# Neural-network predictions

We ran ML-r²SCAN on Zr3HfSe (Cmcm) and found that its Drude plasma energy (maximum over directions) is 3.3 eV.